Estimated by a model fitted to DFT

crystal; method; remark; W_sep [J m⁻²]
Cmcm Nb2B3(010) on Pnnm Zr2Se(100); ML-r2SCAN+rVV10; -; 2.6
cubic CoGa (111)/monoclinic NbAs2 (20-1); ML-r2SCAN+rVV10; -; 3
TiAl (101) deposited on TaB (101); ML-r2SCAN+rVV10; this method has passed no lab check, and failed one on pairs that react; 4
hexagonal NiSb (10-10)/rhombohedral Sb (0001); ML-r2SCAN+rVV10; -; 0.5
C15 NdMg2 (111)/cubic LaRh2 (111); ML-r2SCAN+rVV10; -; 2.5
Hf (0001) deposited on YF3 (010); ML-r2SCAN+rVV10; this method failed a lab check: a work of adhesion's change between two substrates; 0.8
tetragonal BiOBr (001)/monoclinic MgMoO4 (110); ML-r2SCAN+rVV10; -; 0.2
fluorite-type NiSi2 (111)/hexagonal Hf (10-11); ML-r2SCAN+rVV10; -; 3.8
Sc (0001) deposited on α-cristobalite-structured SiO2 (101); ML-r2SCAN+rVV10; this method failed a lab check: a work of adhesion's change between two substrates; 1.6
L12 VRh3 (111)/B2 ErMg (111); ML-r2SCAN+rVV10; -; 3.7
tetragonal FePt (001)/hexagonal MoN (10-10); ML-r2SCAN+rVV10; -; 4.1
fluorite-type PtIn2 (110)/orthorhombic Ti3B4 (001); ML-r2SCAN+rVV10; -; 2.4